Properties predicted by machine learning for known or invented materials:

ML-DFT-r2SCAN run on TiS3In2 [P4/mmm] finished: bulk over shear modulus = 2.07
ML-DFT-r2SCAN run on rhombohedral Cu2 Pt3 Sc1 Ta1 [R3m, no. 160] finished: bulk over shear modulus = 2.81
ML-r²SCAN+rVV10 run on V2NS2 [P-3m1] finished: bulk over shear modulus = 1.56
ML-DFT-r2SCAN run on VCo6Si6Ni5Ge2 [P6/mmm] finished: bulk over shear modulus = 2.01
ML-r²SCAN+rVV10 run on trigonal Ba2 S3 Y1 [P3̄m1, no. 164] finished: bulk over shear modulus = 1.70
ML-DFT-r2SCAN run on hexagonal Ir1 Ni1 Se2 Th4 [P6̄m2, no. 187] finished: bulk over shear modulus = 2.72
ML-DFT-r2SCAN run on orthorhombic Th1 V2 [Pnma, no. 62] finished: bulk over shear modulus = 2.70
ML-r²SCAN+rVV10 run on monoclinic Ca1 Te6 Y2 Zr1 [C2/m, no. 12] finished: bulk over shear modulus = 1.58
ML-DFT-r2SCAN run on tetragonal B2 N3 Rh2 [I4/mmm, no. 139] finished: bulk over shear modulus = 2.57
ML-r²SCAN+rVV10 run on tetragonal Be1 Te4 Zn3 [I4̄2m, no. 121] finished: bulk over shear modulus = 1.89
ML-DFT-r2SCAN run on rhombohedral Al5 Cd5 Ge12 Mg1 Zn1 [R3̄, no. 148] finished: bulk over shear modulus = 2.45
ML-DFT-r2SCAN run on tetragonal Ga2 Sn1 Zn2 [I4/mmm, no. 139] finished: bulk over shear modulus = 3.30